Predictions of a model fitted to DFT for known or invented materials.

- C16H8O3 (P-1): ML-HSE06 hybrid DFT ion-clamped dielectric constant 3.4
- O5SiSn3 (Cc): ML-r²SCAN and HSE06 ion-clamped dielectric constant 4.8
- BrCs3O (P6_3/mmc): ML-HSE06 hybrid DFT ion-clamped dielectric constant 3.0
- Sr3Mg2P2Te2 (R-3m): ML-r2SCAN meta-GGA electronic part of the relative permittivity at the r²SCAN level 6.2
- BaSr3Li12Ho4O16 (P-1): ML-r²SCAN and HSE06 ion-clamped dielectric constant 3.3
- Mn4O9Sr (P4/n): ML-PBEsol+U ion-clamped dielectric constant 6.0
- F5Ho3O2 (Cmc2_1): ML-r2SCAN meta-GGA ion-clamped dielectric constant 2.9
- MgO3Zn2 (Imm2): ML-r2SCAN meta-GGA electronic part of the relative permittivity at the r²SCAN level 3.7
- Ge2O24Pb18Ti (F-43m): ML-r2SCAN meta-GGA ion-clamped dielectric constant 5.2
- HgSe3Sr2 (Cc): ML-r2SCAN meta-GGA electronic part of the relative permittivity at the r²SCAN level 6.1
- BaCu2S4Sn (C222_1): ML-HSE06 hybrid DFT ion-clamped dielectric constant 6.0
- MgO16Ta6 (Pmm2): ML-HSE06 hybrid DFT ion-clamped dielectric constant 4.7
- BiO5PbTi (P-1): ML-r2SCAN meta-GGA ion-clamped dielectric constant 5.6
- Ba3In4O10Sr (P2_1): ML-r2SCAN meta-GGA ion-clamped dielectric constant 4.0
- Al8As7Bi (F-43m): ML-r2SCAN meta-GGA electronic part of the relative permittivity at the r²SCAN level 9
- Be2MgS3 (R3m): ML-r2SCAN meta-GGA ion-clamped dielectric constant 4.6